Surrogate-model predictions for known or invented materials (not simulated directly)

Calculations on Rb2BaMg2W3O13 (space group P213) with ML-r2SCAN+U yield a theoretical density of 5.43 g/cm^3.
With ML-r2SCAN, we obtain for PdIn<sub>2</sub>Y<sub>4</sub> (space group I4/mmm) a theoretical density of 6.07 g/cm^3.
Calculations on Ca<sub>11</sub>HgP<sub>4</sub>In<sub>16</sub> (space group Cm) with ML-HSEsol yield a theoretical density of 5.28 g/cm^3.
Calculations on Bi<sub>2</sub>TePdO<sub>6</sub> (space group Pm) with ML-r2SCAN+U+rVV10 yield a theoretical density of 8.64 g/cm^3.
With ML-r2SCAN+rVV10, we obtain for Ru<sub>2</sub>Ag<sub>3</sub>Tl<sub>3</sub>I<sub>12</sub> (space group Pnma) a theoretical density of 6.54 g/cm^3.
With ML-r2SCAN, we obtain for Ga<sub>3</sub>ZnMgAs<sub>3</sub>S<sub>2</sub> (space group Pmn2<sub>1</sub>) a theoretical density of 4.41 g/cm^3.
Calculations on W<sub>2</sub>Cu<sub>5</sub>Sc<sub>6</sub>Zr<sub>14</sub>C<sub>18</sub> (space group Cmcm) with ML-revTPSS yield a theoretical density of 6.70 g/cm^3.
Calculations on GaAg<sub>3</sub>Te<sub>4</sub> (space group I-42m) with ML-r2SCAN yield a theoretical density of 6.10 g/cm^3.